Estimates, from a fitted model

For each compound: ML-estimated band gap energy [eV]; ML-estimated thermal conductivity [W/(m K)]
ZnH₄Cl₂O₂: 6.31 1.49
RbPb₁.₉₄Ni₀.₀₆Cl₅: 3.94 0.420
MgGe0.3Si0.7N2: 4.94 11.1
Rb₃LiW₁.₉₄Mo₀.₀₆O₈: 5.14 1.22
Na₀.₂K₀.₈BiAs₂S₆: 1.79 0.63
Na₄Mg₀.₇Cd₀.₃Ge₂Se₆: 2.46 0.64
Fe₁.₇Cr₀.₃O₃: 1.95 7.6
Eu₂CuGe₂Se₆O: 1.59 0.95
Cs₂HfBr₆: 4.20 0.54
NaInHgTe₃: 1.29 0.433
Mg₀.₂₉Mn₀.₇₁GeN₂: 2.70 8.4
SnH5CI2.63Br0.37N2: 1.65 1.11
Cs₀.₆Tl₁.₄TeI₆: 1.49 0.356
Mg₀.₉Hg₀.₁Se: 2.91 1.60
CrCl₂.₉₅Br₀.₀₅: 2.13 2.03
Ca₆Al₄B₁₄O₃₃: 7.25 5.1